{"formula": "Er2(C2S4)(LiPS3)2·4H2O", "sg": "P-1", "xc": "ML-HSE06", "electronic permittivity": 3.59}